# Values estimated by a neural network for possibly hypothetical materials (not first-principles results)

When TlScSe4 in P4/nbm (temperature: 300) is calculated with ML-r2SCAN+rVV10, the directionally averaged lattice thermal conductivity κ$_l$ at 300 K for a monoisotopic composition (Peierls–Boltzmann equation, r2SCAN) is 0.9 W/(m·K).

We ran ML-r2SCAN on CoRhGe2 in P21/m and found that its incompressibility is 160 GPa.

We ran ML-r2SCAN with hybrid band edges on a-Hf$_2$Ta$_2$O$_9$ on a SiGe$_3$ substrate (remark: a learned potential made the glass; this method failed a lab check) and found that its conduction band offset of the insulator with respect to the semiconductor is 1.7 eV.

When 1L phosphorene contacted by Os(0001) is calculated with ML-r2SCAN+rVV10 with HSE06 band edges (remark: this method failed a lab check), the Schottky barrier Φ$_n$ is 0.4 eV.

We ran ML-r2SCAN on Sr$_7$Al$_6$SF$_{30}$ in R$\bar{3}$ and found that its conduction-band effective mass is 0.6 m0.

We ran ML-HSE06 on Cs$_2$KB$_6$O$_{10}$Br in Cm and found that its estimated band gap is 6.4 eV.

When NiCeF6 in R-3 is calculated with ML-HSE06, the ε$_{inf}$ is 2.5.

We ran ML-r2SCAN+U on PaNb$_2$PO$_{10}$ in P222$_1$ (remark: without LO-TO splitting) and found that its highest-frequency Γ mode without LO–TO splitting is 1097 cm^-1.

We ran ML-HSE06, on the structure from r2SCANh on YMoW$_3$O$_{13}$ in P$\bar{1}$ and found that its high-frequency dielectric constant (HSE06) is 3.9.

We ran ML-PBEsol on BiZrGe$_2$O$_8$ in I$\bar{4}$m2 and found that its estimated band gap is 0.0 eV.

When Ba$_6$Si$_3$Sn$_2$Ge$_3$Se$_2$ in Pnma is calculated with ML-r2SCAN and HSE06, the static dielectric constant κ is 16.

We ran ML-r2SCAN on melt-quenched amorphous Fe$_{64}$Zr$_{14}$B$_{22}$ (remark: a learned potential made the glass) and found that its ρ is 7.1 g/cm³.

When SrTiO3/NaNb0.75Sb0.25O3 on LSAT(001) is calculated with an ML model of a dielectric-dependent hybrid with spin–orbit coupling (remark: this method failed a lab check), the conduction band offset of the second layer with respect to the first layer is -0.2 eV.

When Na$_2$Ca$_3$Si$_3$W$_2$O$_{16}$ in Pnma is calculated with ML-r2SCAN+rVV10, the formation energy per atom is -2.9 eV/atom.

We ran ML-r2SCAN with hybrid band edges on amorphous Hf0.9Lu0.1O1.95 on GaN (remark: a learned potential made the glass; this method failed a lab check) and found that its conduction band offset of the insulator with respect to the semiconductor is 1.9 eV.

When Li$_2$PbZn$_3$O$_6$ in P31m is calculated with ML-r2SCAN+rVV10, the conduction-band effective mass is 0.3 m0.